ML estimates

Calculations on KCuScBr3 (Cmcm) with ML-r²SCAN yield a r2SCAN electronic dielectric constant of 4.77.
Calculations on PbGe(PO4)2 (C2/c) with ML-r²SCAN yield an optical dielectric constant of 3.26.